Estimates, from a fitted model

Columns: ML-estimated a lattice parameter [angstroms]; ML-estimated Debye temperature Θ_D [K]; ML-estimated elastic modulus E [GPa]
barium manganese tungsten oxide (Ba3Mn2WO9) [P-62c] = 7.16, 370, 150
Co0.02CuPt0.98 intermetallic [R-3m] = 3.020, 300, 200
molybdenum tantalum sulfide (Mo0.16Ta0.84S2) [P6_3/mmc] = 3.427, 260, 90
manganese platinum palladium phosphide (MnPt0.87Pd4.13P) [P4/mmm] = 3.840, 270, 160
Ba0.96Sr0.04HBr [P4/nmm] = 4.641, 210, 44
Ce3Zn2Pd6 intermetallic [Im-3m] = 6.91, 200, 78
lithium tin phosphide (LiSnP) [F-43m] = 4.264, 310, 63
MgSrSi2Sb4 [I-4] = 7.33, 220, 49
Sr5Tb8Zn4O21 [I4/m] = 8.22, 400, 170
InAs0.92Sb0.08 [F-43m] = 6.250, 240, 69
OSnP [P4/nmm] = 4.223, 320, 70
Sm0.9Y0.1Co9Ge2 [I41/amd] = 8.12, 360, 170
cobalt cadmium oxide (CoCdO2) [Fm-3m] = 4.211, 390, 140
cobalt nickel phosphide (Co0.94Ni0.06P3) [Im-3] = 8.16, 630, 280
V3Ru intermetallic [Pm-3n] = 4.683, 500, 280
PrGeInO5 [P3_1] = 8.83, 410, 140
Tl5AgS8 [Fd-3m] = 11.21, 150, 32
CaSmPO [R-3m] = 4.020, 380, 130
YbSnCo2 intermetallic [Fm-3m] = 6.248, 290, 130
platinum iron carbide (Pt2FeC) [P6_3/mmc] = 3.362, 260, 190
Gd0.88Yb0.04Tb0.06Er0.02VO4 [I4_1/amd] = 7.32, 400, 120
CuGa2Se3I [I-4] = 5.647, 220, 56
Lu3Te4O12F [P63] = 10.05, 280, 80
Ho3Mg0.5Si0.94Ge0.06S7 [P6_3] = 9.99, 310, 90
niobium vanadium boride (Nb0.3V0.7B2) [P6/mmm] = 3.120, 980, 561
Nb0.561Mo0.3184V0.0476Co2.073 [Fd-3m] = 6.68, 440, 270
magnesium copper iron oxide (Mg0.6Cu0.4Fe2O4) [Fd-3m] = 8.67, 550, 170
Mo5Si0.2B2.8 [I4/mcm] = 6.279, 570, 420
strontium iron silicide (SrFe2Si2) [I4/mmm] = 4.007, 380, 140
NiCoBiSn [Fm-3m] = 5.492, 250, 130
Cd3Ir intermetallic [P6_3/mmc] = 5.073, 210, 90
InTlSe3NO4 [P2_13] = 10.50, 180, 34